{"compound": "trigonal MgGaIO6", "space_group": "#150", "system": "at a temperature of 300 K", "method": "ML-r2SCAN", "phonon thermal conductivity of the isotopically pure crystal [W/(m·K)]": 8.6}
{"compound": "cubic In7AlP8", "space_group": "#216", "system": "phosphorus vacancy, at the allowed chemical potentials that minimize its formation energy", "method": "ML-r2SCAN with HSE06 band edges", "remark": "further charges may be stable", "formation energy ΔEf with the Fermi level at the center of the bandgap [eV]": 1.83}
{"compound": "tetragonal Y4Ir3Al2", "space_group": "#139", "method": "ML-r2SCAN", "shear modulus [GPa]": 42.3}
{"compound": "orthorhombic Zn2Y2Cr4O11", "space_group": "#65", "method": "ML-r2SCAN+U", "compression modulus [GPa]": 186}
{"compound": "CrGaBi4Te4S5", "space_group": "P-1", "method": "ML-r2SCAN+rVV10", "direction-averaged phonon thermal conductivity of the isotopically pure crystal at 300 K from the Boltzmann transport equation with r2SCAN [W/(m·K)]": 1.12}
{"compound": "monoclinic Ti9O2Cl8 (10-3) surface", "space_group": "#12", "method": "ML-r2SCAN", "vacuum work function [eV]": 3.66}
{"compound": "orthorhombic Ta4Al", "space_group": "#69", "method": "ML-r2SCAN", "estimated electronic band gap [eV]": 0.00}
{"compound": "fluorite-type HgF2", "system": "temperature: 300", "method": "ML-r2SCAN", "direction-averaged phonon thermal conductivity of the isotopically pure crystal at 300 K from the Boltzmann transport equation with r2SCAN [W/(m·K)]": 2.51}
{"compound": "P21/m MoTe2(001) on P63/mmc BaAgP(10-10)", "method": "ML-r2SCAN+rVV10", "remark": "this method failed a lab check", "interfacial work of separation [J/m²]": 0.50}
{"compound": "monoclinic Ca12HfTa3Ag4", "space_group": "#12", "method": "ML-r2SCAN", "estimated electronic band gap [eV]": 0.00}
{"compound": "orthorhombic CaZr3Sc3Zn2Sn", "space_group": "#69", "method": "ML-r2SCAN", "compression modulus [GPa]": 72}
{"compound": "rhombohedral NiPo(BO3)2", "space_group": "#148", "method": "ML-r2SCAN+U", "estimated electronic band gap [eV]": 3.66}